Throughout this document, values are a machine-learned model's estimates of what the named functional would produce, not calculations or measurements. Some random noise has been added.

For reference, the ML-estimated HSE06 hybrid DFT binding energy of the complex (neutral pair from neutral constituents, positive if bound) for a defect pair of a Fe interstitial defect and a Sb substitutional on O in bromellite (beryllium monoxide) is 5.1 eV.
ML-estimated r2SCAN+rVV10 relaxed adhesion energy (work per area to split the interface, minimized over which surface keeps the impurity) for Pt(111) on IrO2(110) (rutile type) with S at a dose of 8.8e14 cm^-2 between them (remark: this method has passed no lab check, and failed one on pairs that react): 1.2 J m-2.
Within the ML-estimated r2SCAN+rVV10 approximation, the film-substrate work of separation (including relaxation, with the impurity remaining on the surface where it is more stable) for an overlayer of Au(001) on Ta2B(101) (CuAl2 type) with O at 11.5 atoms per nm² at the buried interface (remark: this method has passed no lab check, and failed one on pairs that react) takes the value 0.7 J m-2.
Question: For Ta at an interstitial site held at the vacancy-dopant cluster B4V in silicon, what is the capture energy (drop in energy on adding one neutral interstitial to the neutral cluster) in ML-estimated HSE06 hybrid DFT? Answer: about 4.58 eV.
Modelling In(101) deposited over Cl at 0.86 monolayer coverage on MgB2(10-11) (aluminium diboride type) (remark: not checked against measurements) with ML-estimated r2SCAN meta-GGA, one finds that the relaxed separation energy per unit area is 0.3 J m-2.
ML-estimated HSE06 hybrid DFT puts the interstitial-to-cluster binding energy for one Nb atom in an interstitial position trapped by a vacancy with four Bi on neighbouring lattice sites in diamond-cubic Ge (Fd-3m) (remark: all defects neutral) at 0.7 eV.
For the interfacial work of separation (both surfaces relaxed, impurity retained by the one that binds it more strongly) for the Rh(111)/PtSi(011) (MnP type) boundary decorated with an amount of S equivalent to 0.88 ML (remark: not checked against measurements), the ML-estimated r2SCAN meta-GGA value is about 0.75 J m-2.
Method: ML-estimated HSE06 hybrid DFT; property: binding energy (positive if they attract) (between neutral defects); structure: a defect pair of substitutional Na and substitutional Cl (NaSi–ClSi) in diamond cubic Si (Fd-3m, No. 227); value: 3.66 eV.
At the ML-estimated HSE06 hybrid DFT level, the pairing energy (neutral pair from neutral constituents, positive means attraction) for the Cr-In pair (Cr(i)–In(Zn)) in ZnO is -0.04 eV.
System: substitutional cobalt next to an oxygen interstitial in diamond-cubic Ge (Fd-3m); functional: ML-estimated HSE06 hybrid DFT; binding energy (positive if they attract) (between neutral defects): 0.54 eV.
Within the ML-estimated HSE06 hybrid DFT approximation, the attachment energy (one extra neutral interstitial joining a neutral cluster, positive if bound) for Pd at an interstitial site trapped by a dopant-vacancy complex of composition N2V in silicon takes the value 2.7 eV.
In this work, the binding energy (positive if they attract) (between neutral defects) for a substitutional aluminum dopant paired with a substitutional scandium dopant in elemental silicon (Si) at the ML-estimated HSE06 hybrid DFT level is 0.8 eV.
